Surrogate-model predictions

| Compound | Method | Remark | Work of separation (WoS) [J m⁻²] |
|---|---|---|---|
| P6/mmm CoSn(0001)/Cmcm SrSn(010) | surrogate r2SCAN+rVV10 | - | 1.5 |
| P6₃/mmc Tb(0001)/I4₁/amd WB(001) | surrogate r2SCAN+rVV10 | - | 3.8 |
| I4/mmm TiAl₃(112)/Fm3̄m LaH₂(110) | surrogate r2SCAN+rVV10 | - | 1.3 |
| P6₃/mmc Hf₂S(101̄2)/Fd3̄m Si(111) | surrogate r2SCAN+rVV10 | this method failed a lab check: work of separation | 3.4 |
| P6₃/mmc Tm(101̄1)/P6₃/mmc Ru(101̄0) | surrogate r2SCAN+rVV10 | - | 4.4 |
| Pnma Cr₃C(011)/Fd3̄m HfW₂(110) | surrogate r2SCAN+rVV10 | - | 6.7 |
| P2₁/m TaSe₃(102̄)/P2₁/m TaS₃(102̄) | surrogate r2SCAN+rVV10 | - | 0.4 |
| Pm3̄m Cu₃Au(100)/C222₁ Y₃TaO₇(010) | surrogate r2SCAN+rVV10 | this method failed a lab check: work of separation | 1 |